Surrogate-model predictions

Fm-3m PrN(100) on Pnma Sr3GeO(010); ML-estimated r2SCAN+rVV10; work of separation: 0.93 J/m^2
cubic HfRu (111)/tetragonal K2PdCl4 (111); ML-estimated r2SCAN+rVV10 (remark: this method failed a lab check: work of separation); work of separation: 2.06 J/m^2
cubic Co2MnGa (110)/orthorhombic Zr3AlN (001); ML-estimated r2SCAN+rVV10; work of separation: 3.58 J/m^2
tetragonal HfO2 (001)/orthorhombic K2PtS2 (001); ML-estimated r2SCAN+rVV10; work of separation: 0.45 J/m^2
monoclinic CoGe (100)/rhombohedral PdCoO2 (01-12); ML-estimated r2SCAN+rVV10; work of separation: 1.93 J/m^2
Fm-3m Pd(110) on Pnma YScO3(001); ML-estimated r2SCAN+rVV10 (remark: this method failed a lab check: work of separation); work of separation: 1.72 J/m^2
Fm-3m ZrB12(111) on R-3c LaAlO3(10-11); ML-estimated r2SCAN+rVV10 (remark: this method failed a lab check: work of separation); work of separation: 1.71 J/m^2
monoclinic TiO (20-1)/cubic NbN (100); ML-estimated r2SCAN+rVV10; work of separation: 1.62 J/m^2
cubic LuS (100)/orthorhombic SrNbO3 (010); ML-estimated r2SCAN+rVV10; work of separation: 1.64 J/m^2
tetragonal FePt (001)/orthorhombic NiGe (011); ML-estimated r2SCAN+rVV10; work of separation: 3.06 J/m^2
orthorhombic TiGe2 (010)/tetragonal NbGa3 (101); ML-estimated r2SCAN+rVV10; work of separation: 2.6 J/m^2
orthorhombic NiB (110)/cubic GaSb (110); ML-estimated r2SCAN+rVV10 (remark: this method failed a lab check: work of separation); work of separation: 1.66 J/m^2
cubic Ni (111)/monoclinic MnPS3 (001); ML-estimated r2SCAN+rVV10 (remark: this method failed a lab check: work of separation); work of separation: 1.32 J/m^2
tetragonal Mn2Au (001)/orthorhombic SiSe2 (010); ML-estimated r2SCAN+rVV10 (remark: this method failed a lab check: work of separation); work of separation: 1.32 J/m^2
tetragonal CoPt (001)/tetragonal AuI (001); ML-estimated r2SCAN+rVV10 (remark: this method failed a lab check: work of separation); work of separation: 0.9 J/m^2
Pnnm RuP2(010) on Immm CsS(011); ML-estimated r2SCAN+rVV10; work of separation: 0.36 J/m^2
cubic ZrIr3 (100)/tetragonal Pt2Si (100); ML-estimated r2SCAN+rVV10; work of separation: 4.13 J/m^2
hexagonal Tc (0001)/tetragonal WSi2 (001); ML-estimated r2SCAN+rVV10; work of separation: 4.5 J/m^2
orthorhombic Pd3Te2 (010)/cubic LuMg (110); ML-estimated r2SCAN+rVV10; work of separation: 2.83 J/m^2
V (110)–Sc2Si2O7 (110) (thortveitite structure) interface; ML-estimated r2SCAN+rVV10 (remark: this method failed a lab check: a work of adhesion's change between two substrates); work of separation: 1.71 J/m^2
hexagonal BeO (10-10)/orthorhombic GeS (100); ML-estimated r2SCAN+rVV10; work of separation: 0.49 J/m^2
cubic Fe3Si (111)/cubic Cs2GeF6 (111); ML-estimated r2SCAN+rVV10 (remark: this method failed a lab check: work of separation); work of separation: 0.46 J/m^2
Pb (001)–ZrN (110) (rock salt structure) interface; ML-estimated r2SCAN+rVV10 (remark: this method has passed no lab check, and failed one on pairs that react); work of separation: 1.77 J/m^2
cubic TiIr3 (111)/orthorhombic BaPd (010); ML-estimated r2SCAN+rVV10; work of separation: 2.01 J/m^2
I41md TaP(001) on Im-3m Fe(110); ML-estimated r2SCAN+rVV10; work of separation: 4.45 J/m^2
Fm-3m Al(110) on R-3 CaSnO3(10-14); ML-estimated r2SCAN+rVV10 (remark: this method failed a lab check: work of separation); work of separation: 1.98 J/m^2
hexagonal Tc (0001)/hexagonal TaB2 (10-11); ML-estimated r2SCAN+rVV10; work of separation: 4.1 J/m^2
hexagonal NbN (10-11)/rhombohedral Pd20Te7 (01-12); ML-estimated r2SCAN+rVV10; work of separation: 3.27 J/m^2
cubic NaCl (100)/orthorhombic SrSnO3 (101); ML-estimated r2SCAN+rVV10; work of separation: 1.12 J/m^2
cubic Ir (111)/orthorhombic CuTe (001); ML-estimated r2SCAN+rVV10; work of separation: 1.55 J/m^2
cubic PdCu3 (100)/hexagonal NbGe2 (0001); ML-estimated r2SCAN+rVV10; work of separation: 3.31 J/m^2
I4/mmm Na2HgO2(001) on I41/amd ScVO4(110); ML-estimated r2SCAN+rVV10; work of separation: 0.37 J/m^2